{"formula": "SrZrAs2O8", "sg": "P2", "case": "temperature: 300", "xc": "ML-r2SCAN", "isotopically pure average lattice thermal conductivity at 300 K (r2SCAN, BTE) [W/(m·K)]": 1.50}
{"formula": "Ca3SeO6", "sg": "P4/m", "case": "at a temperature of 300 K", "xc": "ML-r²SCAN+rVV10", "κ_lat without phonon-isotope scattering [W/(m·K)]": 5.0}
{"formula": "BaB4S7", "sg": "Pmn21", "case": "at a temperature of 300 K", "xc": "ML-r2SCAN", "κ_lat without phonon-isotope scattering [W/(m·K)]": 6.3}
{"formula": "AcScNpO6", "sg": "P-31c", "case": "at 300 K", "xc": "ML-r²SCAN+U", "κ_lat without phonon-isotope scattering [W/(m·K)]": 5.0}
{"formula": "SrLaInS4", "sg": "Pnma", "case": "at a temperature of 300 K", "xc": "ML-r²SCAN+rVV10", "κ_lat without phonon-isotope scattering [W/(m·K)]": 2.02}
{"formula": "BeSi9Sn3O25", "sg": "P3221", "case": "at a temperature of 300 K", "xc": "ML-r2SCAN", "κ_lat without phonon-isotope scattering [W/(m·K)]": 4.0}
{"formula": "MgMnN2", "sg": "I-4", "case": "at a temperature of 300 K", "xc": "ML-r2SCAN", "κ_lat without phonon-isotope scattering [W/(m·K)]": 34}
{"formula": "AgWO2(PO4)", "sg": "P21/c", "case": "at 300 K", "xc": "ML-r2SCAN", "κ_lat without phonon-isotope scattering [W/(m·K)]": 1.06}